Source of all values: a machine-learned model estimating the named method's output, not calculations or measurements. Some random noise has been added.

With the ML-r2SCAN meta-GGA functional, the work of separation (relaxed, with the impurity staying on whichever surface gives the lower energy) for silver(001) deposited over 7.8 atoms/nm² of F on titanium disilicide (111) (C49 type) (remark: not checked against measurements) works out to 0.44 J/m2.
Going by ML-r2SCAN meta-GGA, the film-substrate work of separation (including relaxation, with the impurity remaining on the surface where it is more stable) for lithium(110) on Nb-terminated aluminium diboride-type niobium diboride (0001) with 4.8 atoms of F per square nanometre trapped beneath the film (remark: not checked against measurements) should be 1.27 J/m2.
Within ML-r2SCAN+rVV10, the interfacial work of separation for an interface holding 2.1 atoms/nm² of C between cobalt(0001) and fluorite-type thorium dioxide (111) (remark: this method failed a lab check: a work of adhesion's change between two substrates) comes to 1.1 J/m2.
With ML-r2SCAN+rVV10, the relaxed separation energy per unit area for a film of vanadium(110) on titanium dioxide (100) (rutile type) with S at an areal density of 6.2 nm^-2 at the interface (remark: this method failed a lab check: a work of adhesion's change between two substrates) is about 1.1 J/m2.
The ML-r2SCAN+rVV10 functional places the relaxed interfacial work of separation for the ruthenium(0001)/rhombohedral perovskite-type lanthanum aluminate (10-10) stack with 7.1 B atoms per square nanometre between the layers (remark: this method failed a lab check: a work of adhesion's change between two substrates) at about 1.8 J/m2.
Q: What is the ML-r2SCAN+rVV10 work of separation for the palladium(001)/cubic perovskite-type strontium molybdate(IV) (110) interface after the addition of 3.4 atoms of H per square nanometre (remark: this method has passed no lab check, and failed one on pairs that react)? A: about 1.63 J/m2.
Based on ML-r2SCAN meta-GGA, the work of separation (relaxed separated slabs minus the joined interface, per unit area, with the impurity on its preferred side) for bismuth(0001) on titanium disilicide (010) (C49 type) with 2.7 B atoms per square nanometre where the two meet (remark: not checked against measurements) is estimated at about 0.6 J/m2.
For titanium aluminide (101) on zirconia(210) (polar orthorhombic hafnia type) with H at 0.56 monolayer coverage between them (remark: this method failed a lab check: a work of adhesion's change between two substrates), ML-r2SCAN+rVV10 gives the interfacial work of separation (both surfaces relaxed, impurity retained by the one that binds it more strongly) as 1.4 J/m2.
Density functional theory with ML-r2SCAN meta-GGA puts the impurity-modified work of separation for an overlayer of copper(111) on zircon-type hafnium silicate (100) with N at 0.36 monolayer coverage at the buried interface (remark: not checked against measurements) at 0.1 J/m2.
Applied to the palladium(111)/titanium dioxide (101) (rutile type) boundary decorated with a sheet density of 7.0e14 Ti atoms per cm² (remark: not checked against measurements), ML-r2SCAN meta-GGA gives the film-substrate work of separation (including relaxation, with the impurity remaining on the surface where it is more stable) as 2.7 J/m2.
Method: ML-r2SCAN meta-GGA; property: separation energy per unit area (after relaxation, impurity kept on the side that minimizes the energy); structure: the gold(111)/rhenium trioxide-type rhenium trioxide (110) interface after the addition of H at 12.6 atoms per nm² (remark: not checked against measurements); value: 0.01 J/m2.
Property: relaxed separation work; system: an interface holding H at 2.1 atoms per nm² between tin(100) and scheelite-type hafnium germanate (001) (remark: this method failed a lab check: a work of adhesion's change between two substrates); ML-r2SCAN+rVV10 value: 0.37 J/m2.
The ML-r2SCAN+rVV10 value of the relaxed work of separation (impurity left on the energetically preferred surface) for the indium(101)/rock salt-type vanadium carbide (110) boundary decorated with 8.3e14 Mg atoms per square centimetre (remark: this method has passed no lab check, and failed one on pairs that react) is 1.7 J/m2.
Next is the iridium(001)/gallium oxide (11-20) (corundum type) boundary decorated with a sheet density of 1.3e15 Ti atoms per cm² (remark: not checked against measurements), where ML-r2SCAN meta-GGA puts the film-substrate work of separation (including relaxation, with the impurity remaining on the surface where it is more stable) at about 3.8 J/m2.
Method: ML-r2SCAN meta-GGA; property: separation energy per unit area (after relaxation, impurity kept on the side that minimizes the energy); structure: gold(001) on Ru-terminated caesium chloride-type ruthenium monosilicide (111) with 1/4 ML of O where the two meet (remark: not checked against measurements); value: about 1.47 J/m2.
We consider the rhodium(001)/titanium dioxide (110) (rutile type) stack with 8.5 atoms/nm² of C between the layers (remark: this method failed a lab check: a work of adhesion's change between two substrates), for which the ML-r2SCAN+rVV10 relaxed work of adhesion is 1.23 J/m2.
Here the relaxed separation work for lead(001) bonded to X2 oxyorthosilicate-type yttrium orthosilicate (001) with 1.08 ML of Zr in between (remark: this method failed a lab check: a work of adhesion's change between two substrates) is given by ML-r2SCAN+rVV10 as 1.29 J/m2.
For CuZn(110) in contact with Mg-terminated cubic perovskite-type potassium magnesium fluoride (001) across an interface containing 3.2e14 B atoms per square centimetre (remark: this method failed a lab check: a work of adhesion's change between two substrates), ML-r2SCAN+rVV10 gives the relaxed work of separation as 0.2 J/m2.
